Predictions of a model fitted to DFT for real and hypothetical materials:

ML-r²SCAN with HSE06 band edges run on Nb3Ga on CdS(0001) (remark: this method failed a lab check) finished: electron injection barrier = -0.13 eV
ML-r²SCAN with HSE06 band edges run on GaN(10-10) with a Pd2Ge overlayer (remark: this method failed a lab check) finished: electron injection barrier = 1.32 eV
ML-r²SCAN with HSE06 band edges run on GaN(10-10) with a ScNi overlayer (remark: this method failed a lab check) finished: electron injection barrier = 0.68 eV
ML-r²SCAN with HSE06 band edges run on c-BN(110) with a Zr2Si overlayer (remark: this method failed a lab check) finished: electron injection barrier = 3.14 eV
ML-r²SCAN with HSE06 band edges run on ZrCu5 on AlN(0001) (remark: this method failed a lab check) finished: electron injection barrier = 2.75 eV
ML-r²SCAN with HSE06 band edges run on YSb on AlGaN2(10-10) (remark: this method failed a lab check) finished: electron injection barrier = 1.79 eV
ML-r²SCAN with HSE06 band edges run on PtSn on AlGaN2(10-10) (remark: this method failed a lab check) finished: electron injection barrier = 2.20 eV
ML-r²SCAN with HSE06 band edges run on SiGe(110) with a Zr6FeAl2 overlayer (remark: this method failed a lab check) finished: electron injection barrier = 0.54 eV
ML-r²SCAN with HSE06 band edges run on VCoSi on c-BN(001) (remark: this method failed a lab check) finished: electron injection barrier = 3.16 eV
ML-r²SCAN with HSE06 band edges run on AlGaSb2(001) with a Pd2B overlayer (remark: this method failed a lab check) finished: electron injection barrier = 0.49 eV
ML-r²SCAN with HSE06 band edges run on InAlP2(001) with an Ir2Si overlayer (remark: this method failed a lab check) finished: electron injection barrier = 1.14 eV
ML-r²SCAN with HSE06 band edges run on α-Ga2O3(0001) with a ScAg4 overlayer (remark: this method failed a lab check) finished: electron injection barrier = 0.28 eV
ML-r²SCAN with HSE06 band edges run on NiSi on Ge(110) (remark: this method failed a lab check) finished: electron injection barrier = 0.54 eV
ML-r²SCAN with HSE06 band edges run on Si(111) with an Y5Sn3 overlayer, with P segregated at the interface (remark: this method failed a lab check) finished: electron injection barrier = 0.29 eV
ML-r²SCAN with HSE06 band edges run on TiCu2Al on ZnO(000-1) (remark: this method failed a lab check) finished: electron injection barrier = 0.21 eV
ML-r²SCAN with HSE06 band edges run on ZnS(110) with a TiCu2Al overlayer (remark: this method failed a lab check) finished: electron injection barrier = 1.20 eV